Estimates, from a fitted model

For each compound: ML-estimated forbidden gap [eV]; ML-estimated highest phonon frequency [cm⁻¹]; ML-estimated enthalpy of formation ΔH_f [eV/atom]; ML-estimated coefficient of thermal expansion [ppm/°C]; ML-estimated bulk modulus K [gigapascals]
orthorhombic NaNd(SiO3)2 (Pmc21): 6.50 1074 -3.3 11.0 90
NaCaBO3: 6.05 1299 -2.9 14.3 77
Mn3GaAgTe5: 1.57 216 -0.43 6.7 38
Se0.1C0.9O: 3.55 2153 -0.65 24.9 12
tetragonal ZnCu2SnSe2S2 (I-4): 1.25 321 -0.54 9.8 65
rhombohedral copper gallium chromium oxide CuGa0.61Cr0.39O2 (R-3m): 2.84 747 -1.7 6.9 170
Zr(GeO2)2: 2.87 731 -2.3 9.4 62
RbPdBr0.6Cl2.4: 1.94 348 -1.3 31.4 16
Ca3Sc2Cu2S0.8Cr1.2O5: 1.42 630 -2.5 12.4 110
Na0.31K0.69AsSe2: 1.92 280 -0.65 30.1 17
BiPTeSe2: 0.61 409 -0.18 14.6 37
cadmium indium arsenide Cd2.9In0.1As2: 0.38 217 -0.12 13.9 56
La0.8Bi0.2InTeO6: 3.64 715 -2.1 6.5 130
orthorhombic CsY(SO3)2 (Pnma): 5.97 1098 -2.3 20.5 33
Sr3.76Ca0.24Al6O12Se: 4.42 924 -3.3 6.2 90
potassium mercury telluride K6HgTe4: 1.91 159 -1.0 28.0 17